Ti5CrNi8S9 in Pm, no. 6 by ML-DFT-r2SCAN => bandwidth of spin-wave excitations 93 meV
Rb2Mg5Ag3Sb5 in Cmcm by ML-r²SCAN+rVV10 => phonon contribution to the Helmholtz free energy (T = 1000 K) -485 meV per atom
SrAg2Te2 in P-3m1, no. 164 by ML-r²SCAN+rVV10 => highest Γ-point LO phonon wavenumber 155 cm⁻¹
amorphous Al84Si12Zn4 oxynitride with 22% N by ML-r²SCAN+rVV10 (remark: a learned potential made the glass) => mean bond distance 1.82 Å